Estimates for ideal, clean interfaces

crystal; functional; work of separation per unit area [J m⁻²]
Pm-3m NdCd(110) on Pm-3m Ti3InN(100); surrogate r²SCAN+rVV10; 2.3
anti-ThCr2Si2-type Gd2BiO2(001) covered by tetragonal Pt2Si(100); surrogate r²SCAN+rVV10; 3